Properties predicted by machine learning for real and hypothetical materials (not first-principles results)

We ran ML-r2SCAN, quasi-harmonic to first order on VAu<sub>2</sub> [No. 180] and found that its direction-averaged linear expansion coefficient α<sub>L</sub>(300 K) computed with the r2SCAN functional is 14 ppm/K.
When the Fd-3m Ag<sub>2</sub>MoO<sub>4</sub> (110)/R-3c LaAlO<sub>3</sub> (0001) heterojunction is calculated with ML-r2SCAN+rVV10 with HSE06 band edges, the valence band discontinuity ΔE<sub>v</sub> (positive if higher in Ag<sub>2</sub>MoO<sub>4</sub>) is 0.5 eV.